Machine-learning estimates, not calculations

1. Fm-3m SrSe(100) on Fd-3m C(111): estimated r2SCAN+rVV10 work of interfacial separation 1 J m⁻²
2. β-Mo2N(001)/hexagonal Co(0001) interface: estimated r2SCAN+rVV10 work of interfacial separation 3.58 J m⁻²
3. trigonal La2O3(0001)/trigonal AgScSe2(10-10) interface: estimated r2SCAN+rVV10 work of interfacial separation 1.21 J m⁻²
4. I4/mmm MoSi2(110) on I4/mmm In(110): estimated r2SCAN+rVV10 work of interfacial separation 1.73 J m⁻²
5. P-3m1 PdTe2(0001) on Pm-3m CoAl(111): estimated r2SCAN+rVV10 work of interfacial separation 3.28 J m⁻²
6. Pm-3m ScPd3(100) on Pm-3m YbPd(111): estimated r2SCAN+rVV10 work of interfacial separation 3.05 J m⁻²
7. Ag(001) on PbF2(111) (fluorite structure): estimated r2SCAN+rVV10 (remark: this method failed a lab check: a work of adhesion's change between two substrates) work of separation (WoS) 0.58 J m⁻²
8. cubic La(100)/cubic YPt3(100) interface: estimated r2SCAN+rVV10 work of interfacial separation 4.28 J m⁻²
9. orthorhombic PtGe2(110)/L10 MnPt(001) interface: estimated r2SCAN+rVV10 work of interfacial separation 3.15 J m⁻²
10. cubic Ca(111)/hexagonal GaS(0001) interface: estimated r2SCAN+rVV10 (remark: this method failed a lab check: work of separation) work of interfacial separation 0.89 J m⁻²
11. bcc Ta(100)/β-Lu2Si2O7(110) interface: estimated r2SCAN+rVV10 (remark: this method failed a lab check: work of separation) work of interfacial separation 1.84 J m⁻²
12. Sn-terminated SrSnO3(010) (orthorhombic perovskite structure) with a Rh(111) overlayer: estimated r2SCAN+rVV10 (remark: this method failed a lab check: a work of adhesion's change between two substrates) work of separation (WoS) 2.18 J m⁻²
13. orthorhombic PtSi(011)/tetragonal SrMoO4(001) interface: estimated r2SCAN+rVV10 (remark: this method failed a lab check: work of separation) work of interfacial separation 0.92 J m⁻²
14. orthorhombic CoB(001)/orthorhombic Pt2Ge3(100) interface: estimated r2SCAN+rVV10 work of interfacial separation 3.36 J m⁻²
15. Im-3m Fe(100) on Pnma IrSi(011): estimated r2SCAN+rVV10 work of interfacial separation 3.58 J m⁻²
16. α2-Ti3Al(0001)/fcc Au(111) interface: estimated r2SCAN+rVV10 work of interfacial separation 4.08 J m⁻²
17. TiAl-terminated Ti3AlC(001) (antiperovskite structure) with a Sr(001) overlayer: estimated r2SCAN+rVV10 (remark: this method has passed no lab check, and failed one on pairs that react) work of separation (WoS) 1.32 J m⁻²
18. cubic ZnFe2O4(100)/cubic SrO(100) interface: estimated r2SCAN+rVV10 work of interfacial separation 1.3 J m⁻²
19. hexagonal VP(10-10)/Cu3Au-type PaIr3(110) interface: estimated r2SCAN+rVV10 work of interfacial separation 3.9 J m⁻²
20. bcc W(111)/trigonal Mg4Ta2O9(0001) interface: estimated r2SCAN+rVV10 (remark: this method failed a lab check: work of separation) work of interfacial separation 1.22 J m⁻²
21. rhombohedral Bi(0001)/fcc Ag(110) interface: estimated r2SCAN+rVV10 work of interfacial separation 1.06 J m⁻²
22. P4/mmm FePt(001) on Pm-3m CsCl(100): estimated r2SCAN+rVV10 (remark: this method failed a lab check: work of separation) work of interfacial separation 0.74 J m⁻²
23. tetragonal Nb4O5(100)/cubic ScPt(110) interface: estimated r2SCAN+rVV10 work of interfacial separation 3.28 J m⁻²
24. body-centered tetragonal In(101)/monoclinic Nb2Se(001) interface: estimated r2SCAN+rVV10 work of interfacial separation 1.02 J m⁻²